Estimates for ideal, clean interfaces

Q: What does surrogate r2SCAN+rVV10 give for a Pm-3m TiTc(111)/Fm-3m Ir(111) junction?
A: The work of separation is 5.13 J/m².

Q: What does surrogate r2SCAN+rVV10 give for Pnnm CaCl2(010) on I4/mmm Ca4Sb2O(001)?
A: The work of separation is 0.27 J/m².

Task: estimate the surrogate r2SCAN+rVV10 result for Im-3m Ir3Ge7(110) on F-43m NiMnSb(100).
Answer: work of separation 2.68 J/m²

Task: estimate the surrogate r2SCAN+rVV10 result for a Cc Cu2SiSe3(010)/P-43m Cu3NbS4(110) junction.
Answer: work of separation 0.74 J/m²

Q: What does surrogate r2SCAN+rVV10 give for a P63/mmc Nd(0001)/F-43m ZnS(111)B junction (remark: this method failed a lab check: work of separation)?
A: The work of separation is 2.32 J/m².

Q: What does surrogate r2SCAN+rVV10 give for an I-42d AgGaSe2(101)/P213 FeSi(110) junction?
A: The work of separation is 1.61 J/m².

Q: What does surrogate r2SCAN+rVV10 give for a Fd-3m C(100)/Imm2 SrSi6N8(010) junction?
A: The work of separation is 3.78 J/m².

Q: What does surrogate r2SCAN+rVV10 give for a P-3m1 TiSe2(0001)/Cmcm TaB(010) junction?
A: The work of separation is 2.52 J/m².

Task: estimate the surrogate r2SCAN+rVV10 result for the interface between Ti(0001) and NaF(110) (rock salt type) (remark: this method failed a lab check: a work of adhesion's change between two substrates).
Answer: work of separation 1.41 J/m²

Q: What does surrogate r2SCAN+rVV10 give for a P6/mmm TiB2(0001)/P63/mmc Ti3AlC2(0001) junction?
A: The work of separation is 8.24 J/m².

Q: What does surrogate r2SCAN+rVV10 give for C2/m TaAs2(20-1) on Im-3m V(100)?
A: The work of separation is 3.68 J/m².

Q: What does surrogate r2SCAN+rVV10 give for a Pm-3m YPd3(110)/P4/mmm CuAu(110) junction?
A: The work of separation is 3.08 J/m².